Crystal, Symmetry, Case, Method, Remark, Result
Ba2CoAl6O12, R-3, -, ML-HSE, -, high-frequency dielectric constant 3.13
Fe2Ti3O9, C2/c, -, ML-PBEsol+U, -, ε_s 86
Fe4TeOs12N3, Pm, "N vacancy hopping, path: the easiest", ML-r2SCAN on a learned potential's paths, -, E_mig 2.74 eV
Mo(110) on HfSi(210) (FeB structure), -, -, ML-r2SCAN+rVV10, this method failed a lab check, interfacial work of separation 4.09 J/m²
amorphous B59Si41 oxynitride with 63% N, -, -, ML-r2SCAN with HSE06's shift, a learned potential made the glass; this method failed a lab check, predicted Tauc band gap 4.60 eV
Cu(111) bonded to B-terminated ZrB2(0001), -, -, ML-r2SCAN+rVV10, this method failed a lab check, interfacial work of separation 4.16 J/m²
Mn2Al9, Amm2, "v_Al^0 center, at the Al-rich extreme", ML-r²SCAN, -, energy of formation 1.08 eV
ZrSiS/SnO monolayer junction, -, -, ML-r2SCAN+rVV10, -, ideal work of separation (unrelaxed) 0.26 J/m²
Au2AlSn, I-4m2, -, ML-HSE, -, predicted band gap 0.00 eV
Cu3Zn2SbS6, C2/m, -, ML-evGW0, -, predicted band gap 0.50 eV
amorphous Si31Te20Se33S16 (at.%), -, -, ML-r2SCAN with HSE06's shift, a learned potential made the glass; this method failed a lab check, predicted Tauc band gap 1.84 eV
NdBO2Te, Cmc21, -, ML-r²SCAN, without LO-TO splitting, highest Γ-point phonon frequency 1547 cm^-1